Machine-learning estimates, not calculations

At the ML-predicted r²SCAN+rVV10 level, GaPO$_4$(0001)/SiO$_2$(101) [P4$_1$2$_1$2] shows an ideal work of separation of 2.81 J/m².
According to ML-predicted r²SCAN+rVV10, Zr$_2$InN(0001)/AlGa$_3$N$_4$(010) [wurtzite (11-20)] (remark: this method failed a lab check: work of separation) has an ideal work of separation of 3.42 J/m².
According to ML-predicted r²SCAN+rVV10, K$_3$As(0001)/Ta$_3$N$_5$(110) has an ideal work of separation of 0.84 J/m².
At the ML-predicted r²SCAN+rVV10 level, Cr$_2$AlC(0001)/WN(10-10) shows an ideal work of separation of 3.76 J/m².
At the ML-predicted r²SCAN+rVV10 level, Cr$_3$C$_2$(001)/SrTiO$_3$(100) (remark: this method failed a lab check: work of separation) shows an ideal work of separation of 3.11 J/m².
At the ML-predicted r²SCAN+rVV10 level, Ti$_6$O(10-10)/MgPdF$_6$(01-12) (remark: this method failed a lab check: work of separation) shows an ideal work of separation of 9.6 J/m².
At the ML-predicted r²SCAN+rVV10 level, Fm-3m Al(100) on Amm2 KNbO3(010) (remark: this method failed a lab check: work of separation) shows an ideal work of separation of 1.02 J/m².
At the ML-predicted r²SCAN+rVV10 level, Ac(110)/HoRh(111) shows an ideal work of separation of 2.72 J/m².
At the ML-predicted r²SCAN+rVV10 level, W$_2$B(001)/LaRu$_2$(100) shows an ideal work of separation of 4.65 J/m².
At the ML-predicted r²SCAN+rVV10 level, Pm-3m TiIr3(110) on P42/n Zr3Ge(100) shows an ideal work of separation of 5.54 J/m².
According to ML-predicted r²SCAN+rVV10, the La(001)/WO$_2$(111) interface (remark: this method has passed no lab check, and failed one on pairs that react) has an ideal work of separation of 2.42 J/m².
At the ML-predicted r²SCAN+rVV10 level, CuTe(001)/rhombohedral LaAlO$_3$(01-12) (remark: this method failed a lab check: work of separation) shows an ideal work of separation of 0.32 J/m².
At the ML-predicted r²SCAN+rVV10 level, monoclinic MoO$_2$(10-1)/Au(111) shows an ideal work of separation of 0.64 J/m².
At the ML-predicted r²SCAN+rVV10 level, KLaTe$_2$(0001)/Mg$_2$Sn(111) shows an ideal work of separation of 0.54 J/m².
According to ML-predicted r²SCAN+rVV10, Fm-3m TmN(100) on P42/mnm SnO2(100) has an ideal work of separation of 1.09 J/m².
According to ML-predicted r²SCAN+rVV10, P4/mmm K2PtCl4(201) on C2/c Nb2O5(111) has an ideal work of separation of 0.41 J/m².
At the ML-predicted r²SCAN+rVV10 level, ZrMo$_2$(111)/ZrIr$_3$(100) shows an ideal work of separation of 6.14 J/m².
At the ML-predicted r²SCAN+rVV10 level, ScSe(100)/orthorhombic BaTiO$_3$(100) (remark: this method failed a lab check: work of separation) shows an ideal work of separation of 2.13 J/m².
According to ML-predicted r²SCAN+rVV10, Pm-3m Ti3AlC(111) on P63/mmc InGaO3(0001) (remark: this method failed a lab check: work of separation) has an ideal work of separation of 3.44 J/m².
According to ML-predicted r²SCAN+rVV10, TiSi$_2$(010) [Cmcm]/CaF$_2$(110) (remark: this method failed a lab check: work of separation) has an ideal work of separation of 0.86 J/m².
At the ML-predicted r²SCAN+rVV10 level, Fm-3m ScB12(100) on Pm-3m TiTc(111) shows an ideal work of separation of 4.43 J/m².
According to ML-predicted r²SCAN+rVV10, HfSiS(001)/PtSi(100) has an ideal work of separation of 0.75 J/m².
According to ML-predicted r²SCAN+rVV10, P4/mbm Hf3Ge2(100) on Fm-3m RbF(100) (remark: this method failed a lab check: work of separation) has an ideal work of separation of 0.93 J/m².
At the ML-predicted r²SCAN+rVV10 level, CoPt(001)/PbZrO$_3$(001) (remark: this method failed a lab check: work of separation) shows an ideal work of separation of 1.43 J/m².
According to ML-predicted r²SCAN+rVV10, ZnCl$_2$(010)/Cu$_2$CdGeTe$_4$(001) has an ideal work of separation of 0.56 J/m².
At the ML-predicted r²SCAN+rVV10 level, Ag$_2$F(10-10)/YGa$_2$(11-20) shows an ideal work of separation of 2.44 J/m².
According to ML-predicted r²SCAN+rVV10, MgO(100)/InAs(100) has an ideal work of separation of 0.63 J/m².
At the ML-predicted r²SCAN+rVV10 level, PtGe(101)/Hf(0001) shows an ideal work of separation of 4.2 J/m².
At the ML-predicted r²SCAN+rVV10 level, LiGa(111)/AuZn(100) shows an ideal work of separation of 1.8 J/m².
According to ML-predicted r²SCAN+rVV10, Ni$_3$P(100)/NbFeSb(110) (remark: this method failed a lab check: work of separation) has an ideal work of separation of 3.17 J/m².
According to ML-predicted r²SCAN+rVV10, Sn(101)/SrAs(10-10) (remark: this method failed a lab check: work of separation) has an ideal work of separation of 1.14 J/m².
At the ML-predicted r²SCAN+rVV10 level, Cmmm BiTi8O7(010) on I-42d CuPN2(100) (remark: this method failed a lab check: work of separation) shows an ideal work of separation of 2.54 J/m².